Output of a DFT surrogate for known or invented materials (not first-principles results):

an ML model of a learned potential gives amorphous SiTaSrON (30.5 at.% Si, 2.1 at.% Ta, 1.7 at.% Sr, 61.8 at.% O and 3.9 at.% N) a density of 2.70 g/cm³.

an ML model of a learned potential predicts that amorphous Si79Al14Ti7 oxynitride with 37% N has a density of 2.69 g/cm³.